Machine-learning estimates, not calculations

At the ML-predicted r²SCAN+rVV10 level, a P$\bar{6}$m2 MoC(11$\bar{2}$0)/Pnma HfSi(210) junction shows a work of interfacial separation of 3.69 J/m².